## La5Y12ScAs6Pd6 [R3m]
ML-DFT-r2SCAN results
interband ε_2 averaged over 800–2500 nm: 27.7